Crystal & Space group & Method & Remark & Predicted energy gap [eV] \\
\hline
Zr$_3$N$_4$ & R3m & ML-HSE06 & - & 1.91 \\
In$_2$TeS$_2$ & I4$_1$md & ML-HSE06 & - & 2.59 \\
NaAlS2 & I4/mcm & ML-DD-r²SCANH with spin-orbit coupling & - & 5.34 \\
Li2Te2O7 & Cc & ML-HSE06 & - & 3.15 \\
AlBa$_2$SbS$_5$ & Pnma & ML-HSE06 & - & 3.27 \\
SrCaO$_4$ & C2/m & ML-HSE06 & - & 4.81 \\
Be$_2$SrH$_6$ & C2/c & ML-HSE06 & - & 4.79 \\
Fe$_3$Ga$_9$Mn$_3$Zr$_3$Pr$_{10}$ & F-43m & ML-HSE06 & 4f levels left out & 0.00 \\
NaTlRh2Se8 & P-6m2 & ML-HSE06 & - & 0.37 \\
ZrLiCsS$_3$ & Cmcm & ML-HSE06 & - & 2.35 \\
LaIrO$_4$H & P2$_1$2$_1$2$_1$ & ML-HSE06 & - & 1.99 \\
ZrSO4F2 & P21/c & ML-HSE06 & - & 6.29 \\
BiTmSeO6 & P312 & ML-PBE0 & 4f levels left out & 3.66 \\
Sr3Zr2Se2S5 & P42/mnm & ML-HSE06 & - & 1.29 \\
Zr$_2$Ba$_3$Se$_2$S$_5$ & I-42m & ML-GW (G0W0 from HSE06) & - & 1.69 \\
Er$_2$TeSe$_2$ & P1 & ML-G0W0 with spin-orbit coupling & 4f levels left out & 2.30 \\
Pd6TeSe & Amm2 & ML-HSE06 & - & 0.00 \\
MnTl$_2$GeBr$_6$ & R-3 & ML-HSE06 & - & 3.06 \\
La$_3$NSe$_3$ & P2$_1$/c & ML-DD-RSH-CAM with spin-orbit coupling & - & 2.65 \\
ZrMn$_8$Ca$_8$Ge$_7$O$_{32}$ & Cm & ML-HSE06 & - & 3.14 \\
Np$_4$C$_2$ClBr$_4$ & C2/m & ML-HSE06 & - & 0.00 \\
Rb2MoF8 & #62 & ML-HSE06 & - & 4.05 \\
Mg$_2$Na$_2$O$_3$ & P2$_1$/c & ML-HSE06 & - & 4.17 \\
ErScO$_4$ & Cm & ML-HSE06 & 4f levels left out & 5.67 \\
Ca$_3$In$_2$P$_4$O$_{16}$ & P2$_1$/c & ML-HSE06 & - & 5.87 \\
B$_8$H$_{12}$N$_{12}$ & P2$_1$/c & ML-HSE06 & - & 5.72 \\
Ti$_3$ZrCo$_4$O$_{12}$ & I4$_1$/a & ML-HSE06 & - & 3.39 \\
K$_2$AuFe$_2$S$_4$H & Aem2 & ML-HSE06 & - & 2.43 \\
In$_2$BaSb$_2$ & P6$_3$/mmc & ML-HSE06 & - & 0.06 \\
LiReHfO6 & P-1 & ML-HSE06 & - & 3.90 \\
Cs4BaSr3P4 & P4/nmm & ML-G0W0 with spin-orbit coupling & - & 1.89 \\
SnPbS2 & Pmn21 & ML-HSE06 & - & 1.18 \\